Predictions of a model fitted to DFT for possibly hypothetical materials (not simulated directly)

* Ba$_6$InCr(BO$_3$)$_6$ in R$\bar{3}$, #148: ML-r²SCAN+U and HSE06 static ε$_r$ 10.4
* Ba$_5$Sr$_5$As$_4$Se$_2$S$_2$ in Cmcm, #63: ML-r2SCAN static ε$_r$ 20.4
* Cs$_2$SnBr$_5$F in I4mm, #107: ML-r2SCAN static ε$_r$ 6.04
* MgSrAsP in I2$_1$2$_1$2$_1$, #24: ML-HSEsol static ε$_r$ 12.8
* Cs$_3$VNiGeCl$_{10}$ in P$\bar{1}$, #2: ML-r²SCAN+U+rVV10 and HSE06 static ε$_r$ 8.9
* Si2Te3S in Cm: ML-r²SCAN and r²SCAN+rVV10 static ε$_r$ 7.3
* NaGaS$_2$ in I$\bar{4}$2d, #122: ML-HSEsol static ε$_r$ 7.7
* LiAl$_2$NbN$_4$ in Pmn2$_1$, #31: ML-r2SCAN static ε$_r$ 10.3